Formula & Symmetry & Functional & Young's modulus [GPa] \\
\hline
CdBeO2 (cadmium beryllium oxide) & Pmc2_1, No. 26 & ML-DFT-r2SCAN & 150 \\
Zr10N8H & P-1 & ML-DFT-r2SCAN & 327 \\
Hg6Al5 intermetallic & C2/c, No. 15 & ML-DFT-r2SCAN & 39 \\
SrAg2SbS4 & I-42m, No. 121 & ML-DFT-r2SCAN & 34 \\
Hf3O (hafnium oxide) & P-31m, No. 162 & ML-DFT-r2SCAN & 227 \\
Ca5S2P6 & Pbam & ML-DFT-r2SCAN & 88 \\
LaSbTe2S & R3m, No. 160 & ML-r2SCAN+rVV10 & 50 \\
Be8Sn3As3 & C2 & ML-r2SCAN+rVV10 & 102 \\